Estimates for ideal, clean interfaces

- BaO(100) (Fm-3m) deposited on InGa3N4(010) (Cm) [wurtzite (11-20)]: estimated r2SCAN+rVV10 work of interfacial separation 1.7 J/m²